ML-DFT-r2SCAN gives Ba2Sr4La3 (P6/mmm, hexagonal) an interband contribution to ε2 at 5 eV of 1.90.

ML-DFT-r2SCAN predicts that Zr3Zn4Fe3Pd13 (C2, monoclinic) has an interband contribution to ε2 at 5 eV of 7.56.

ML-DFT-r2SCAN gives Ba3In2Ge4 (C2/m, monoclinic) an interband contribution to ε2 at 5 eV of 6.27.

ML-r2SCAN+rVV10 gives Sr5Si2As6 (Pbam, orthorhombic) an interband contribution to ε2 at 5 eV of 9.2.

ML-DFT-r2SCAN gives YRh5 (R3m, rhombohedral) an interband contribution to ε2 at 5 eV of 6.99.

ML-DFT-r2SCAN predicts that BiNiPdAs2 (I-4m2, tetragonal) has an interband contribution to ε2 at 5 eV of 7.29.

ML-DFT-r2SCAN gives Al2Cu3 (Fdd2, orthorhombic) an interband contribution to ε2 at 5 eV of 5.94.

ML-DFT-r2SCAN predicts that MnSi3P3 (P21) has an interband contribution to ε2 at 5 eV of 17.4.